Ca2MnZnSi2 (P-3m1), (10-12) surface by ML-r2SCAN → electron work function 3.5 eV
Ba2Se (P4/nmm), (100) surface by ML-r2SCAN+rVV10 → electron work function 2.3 eV
Ni9Sn (P4/m), (121) surface by ML-r2SCAN → electron work function 4.8 eV
Ru<sub>3</sub>Ge (I4/mmm), (1 1 1) surface plane by ML-r2SCAN → electron work function 4.7 eV